Machine-learning estimates, not calculations

ML-r2SCAN+rVV10 predicts that Fd-3m TiW(110) [bcc (110)] on Cmcm ScGe(111) has an ideal work of separation of 3.7 J/m². ML-r2SCAN+rVV10 gives the Sr-terminated SrHfO3(101) (orthorhombic perovskite structure)–Al(001) interface (remark: this method failed a lab check: a work of adhesion's change between two substrates) an ideal work of separation of 1.1 J/m². ML-r2SCAN+rVV10 gives P21/m HfSe3(001) on Fm-3m KH(100) an ideal work of separation of 0.3 J/m². ML-r2SCAN+rVV10 gives P42/mnm IrO2(100) on P63/mmc MoTe2(0001) (remark: this method failed a lab check: work of separation) an ideal work of separation of 0.5 J/m².